Estimates for ideal, clean interfaces

MnPt(110)/TiAlN₂(110) [rock salt (100)] / surrogate r2SCAN+rVV10 / interfacial work of separation: 2.04 J m-2
P6/mmm CoSn(0001) on Fd-3m HfMo2(111) / surrogate r2SCAN+rVV10 / interfacial work of separation: 5.02 J m-2
ScSe(100)/InTe(100) / surrogate r2SCAN+rVV10 / interfacial work of separation: 0.86 J m-2
Nb₆C₅(021)/Na(100) / surrogate r2SCAN+rVV10 / interfacial work of separation: 1.3 J m-2